Formula	Symmetry	Theory	Direct absorption onset at α = 1 μm⁻¹ [eV]
V₂H₁₇C₁₅ClO	P2₁, #4	ML-r²SCAN+rVV10 shifted to the HSE06 gap	3.45
Cs₃Ge₂Br₇	I4/mmm, #139	ML-r²SCAN+rVV10 shifted to the HSE06 gap	1.42
TiSnPtO6	P21/m	ML-r²SCAN shifted to the HSE06 gap	3.08
Mg₃Pr₂Ca₃Te₂O₁₅	R3, #146	ML-r²SCAN+rVV10 shifted to the HSE06 gap	5.45
C₂₂H₁₄Cl₂F₄N₆O₂Zn	C2, #5	ML-r²SCAN+rVV10 shifted to the HSE06 gap	3.65
C₁₀H₁₅F₂YO	P1̄, #2	ML-r²SCAN+rVV10 shifted to the HSE06 gap	5.00
Mn₃Hf₁₀RaS₂₇	C2/c, #15	ML-r²SCAN+rVV10 shifted to the HSE06 gap	1.15
VInNa₂F₈	Cmmm, #65	ML-r²SCAN+U shifted to the HSE06 gap	6.37
Ag₃As₁₁	Cm, #8	ML-r²SCAN shifted to the HSE06 gap	1.14
NpNd₆NO₁₄	P6₃/mmc, #194	ML-r²SCAN shifted to the HSE06 gap	3.33
NbPb₂Cs₃S₆	C2/m, #12	ML-r²SCAN+rVV10 shifted to the HSE06 gap	1.98
MoTiZn₂O₆	R3, #146	ML-r²SCAN+U shifted to the HSE06 gap	1.79
Ra2FeO3Cl	I4mm	ML-r²SCAN shifted to the HSE06 gap	3.81
GaN₂H₆Br₃	P4̄m2, #115	ML-r²SCAN+rVV10 shifted to the HSE06 gap	4.31
Ba3RaHf3PtS12	P4mm	ML-r²SCAN+rVV10 shifted to the HSE06 gap	1.56
RuFeCa₁₄O₁₆	Pmmm, #47	ML-r²SCAN+U shifted to the HSE06 gap	2.29